Machine-learning estimates for materials that may not exist

formula, symmetry, system, method, remark, result
diamond (001)/Mo2N interface, -, -, ML-r2SCAN, -, interface energy E_int 3.92 J/m^2
amorphous Al50Ti27Mg23 oxide, -, -, ML-r2SCAN+rVV10, a learned potential made the glass, mass density 3.34 g/cm3
NiZr2S4, Cm, -, ML-r2SCAN, -, Drude plasma energy ħΩ_p 0.29 eV
ordered Ga0.75Al0.25N, #8, "N vacancy (V_N) diffusion, ion charge: -3, path: the easiest", ML-r2SCAN on a learned potential's paths, -, E_m 2.76 eV
V4TlSe4S4, #8, -, ML-r2SCAN, -, shear elastic modulus 16.2 GPa
NaAl3O6H2, R-3m, "neutral O vacancy, O-rich", ML-r2SCAN, -, formation energy E_f 5.68 eV
CdBe4Se5, I-4m2, -, ML-HSE06, -, estimated bandgap 3.14 eV
La2Y2Ag2Te5S2, R-3m, -, ML-r2SCAN+rVV10, -, electron effective mass 0.73 m_e
Ir3Zn6Mn2Nd, #139, -, ML-r2SCAN, -, shear elastic modulus 58 GPa
Mo(110) on HfGeO4(001) (scheelite structure), -, -, ML-r2SCAN+rVV10 with HSE06 band edges, -, φ_Bn 1.95 eV
"tetragonal TeO2 (100) with a cubic BeS (110) overlayer, lattice match 3", -, -, ML-r2SCAN+rVV10 with HSE06 band edges, -, valence band lineup (BeS measured from TeO2) 0.56 eV
Cu4Zn5Mn6Sr5As6, #59, -, ML-r2SCAN, -, orientation-averaged linear expansion coefficient α(300 K) 16.4 ×10⁻⁶ K⁻¹
ReLiCl6, #12, -, ML-r2SCAN+rVV10, -, formation energy -1.14 eV atom⁻¹
Ga2TeS2, #109, F incorporated on the Te sublattice, ML-HSE06, further charges may be stable, (0/−) level relative to the valence band maximum 1.60 eV
(1 0 0)-oriented WNiYNaO6 surface, #11, from the bulk band edges, ML-r2SCAN+U, -, ionization energy 6.43 eV
fcc Al (111)/rhombohedral CuFeO2 (01-12) interface, -, -, ML-r2SCAN+rVV10 with HSE06 band edges, this method failed a lab check, φ_Bn 0.81 eV
non-crystalline Ge15S43Te42, -, -, ML-r2SCAN+rVV10, a learned potential made the glass, Young modulus 17.2 GPa
non-crystalline H62N8Ti30 (ρ = 1.725 g/cm³), -, -, ML-r2SCAN, a learned potential made the glass, static k value 15.1
NaIn5Se8, F-43m, interstitial Se, ML-r2SCAN+rVV10 with HSE06 band edges, further charges may be stable, (+/0) level relative to the valence band maximum 0.52 eV
(1 1 -2)-oriented TiRbSi2O6 surface, #15, -, ML-r2SCAN, -, ionization energy 3.12 eV
(1 0 0)-oriented Cu5YBa2S6 surface, #12, from the bulk band edges, ML-r2SCAN+rVV10, -, ionization energy 3.08 eV
C2H6ClLiN7, #112, "Cl/N site exchange, charge: 0", ML-r2SCAN+rVV10, -, energy cost of swapping two nearby atoms 2.24 eV
(1 1 0)-oriented SnP2O3Cl8 surface, #2, from the bulk band edges, ML-HSE06, -, ionization energy 8.28 eV
a-Zr0.6Cu0.4O1.6 on a 4H-SiC substrate, -, -, ML-r2SCAN with hybrid band edges, a learned potential made the glass; this method failed a lab check, conduction band lineup (Zr0.6Cu0.4O1.6 measured from 4H-SiC) 0.05 eV
(1 0 2)-oriented TiZnBi2O6 surface, #3, from the bulk band edges, ML-r2SCAN, -, ionization energy 6.27 eV
ZrTh2O6, #58, -, ML-HSE06, -, estimated bandgap 5.52 eV
(0 1 0)-oriented InRh2BaP surface, #63, -, ML-RPBE, -, RPBE adsorption energy of N 0.59 eV
non-crystalline Si0.42K0.29P0.24Na0.05O1.61, -, -, ML-r2SCAN+rVV10, a learned potential made the glass, E_form -2.67 eV atom⁻¹
CdAlBiTe, R3m, (11-20) surface, ML-RPBE, -, *CH3 adsorption energy ΔE from RPBE 0.95 eV
C15H17N5S2, #8, -, ML-r2SCAN+rVV10, -, formation energy -0.01 eV atom⁻¹
Sr4Al3F17, R-3, (0001) surface, ML-r2SCAN, -, surface energy σ 0.55 J/m^2
AlAsO4, P21/c, -, ML-HSE06, -, high-frequency dielectric constant ε_∞ 3.33